| Formula | Space group | Case | Theory | Remark | Result |
|---|---|---|---|---|---|
| hexagonal hafnium lutetium carbide (Hf₂LuC) | P6₃/mmc | - | ML-r2SCAN | - | electron-phonon resistivity at 300 K 41.1 micro-ohm cm |
| AuCu₃ contact to InGaAs₂(110) | - | - | ML-r2SCAN | - | interfacial energy γ 0.83 J m-2 |
| Au(100)/RaF₂(110) contact | - | - | ML-r²SCAN+rVV10 with HSE06 band edges | this method failed a lab check | Schottky barrier Φ_n 4.22 eV |
| Pt(001) deposited on La₂SiO₅(1̄01) | - | - | ML-r²SCAN+rVV10 | this method failed a lab check | work of interfacial separation per unit area 1.25 J m-2 |
| Na2LaYTe4 | P2/m | - | ML-r²SCAN+rVV10 | - | estimated band gap E_g 1.52 eV |
| hexagonal Ni₂Ge (dinickel germanide) | P6̄2m | neutral vacancy on the Ge sublattice (V_{Ge}), Ge-rich | ML-r2SCAN | - | formation enthalpy 1.70 eV |
| Co(0001) deposited on YVO₄(100) | - | - | ML-r²SCAN+rVV10 with HSE06 band edges | - | Schottky barrier Φ_n 0.44 eV |
| monoclinic La₈CuSn₂ intermetallic | C2/m | (1 1 2̄) facet | ML-PBEsol | - | E_surf 0.84 J m-2 |
| film of cubic CdS(110) on PdCu₃(100) | - | - | ML-r²SCAN+rVV10 | this method failed a lab check | interface separation energy 1.71 J m-2 |
| monoclinic gallium titanium oxide (Ga₄TiO₈) | C2/m | - | ML-r2SCAN | - | optical dielectric constant 4.15 |
| tetragonal NiPt₂Ag intermetallic | P4/mmm | - | ML-r²SCAN, quasi-harmonic to first order | - | direction-averaged linear expansion coefficient α_L(300 K) computed with the r2SCAN functional 12.5 ppm/°C |
| cubic chromium rhodium oxide (Cr₃RhO) | Pm3̄m | neutral vacancy on the Rh sublattice (V_{Rh}), Rh-rich | ML-r2SCAN | - | formation enthalpy 2.16 eV |